Surrogate-model predictions

crystal	symmetry	case	method	remark	result
4H-SiC	-	Cu at an interstitial site neighboring Fe at an interstitial site	surrogate HSE	shallow levels aren't counted	trap level Et − Ev (+/0) 2.39 eV
HfO2	Pca21, #29	Re substituting for Hf neighboring Co at an interstitial site	ML-estimated HSE	-	pair binding energy (energy released on pairing) for Fermi level at the host's own trapped hole's level -1.29 eV